Calculated results with some random noise added

| Compound | Symmetry | System | Functional | Transition level ε(0/2-) measured from the VBM [eV] |
|---|---|---|---|---|
| α-Al2O3 | R-3c | C–N complex (C(Al)–N(O)) | approximate HSE06 | 5.7 |